Task: estimate the ML-r2SCAN+U result for Pb2O5 (I-4).
Answer: elastic constant C11 120 GPa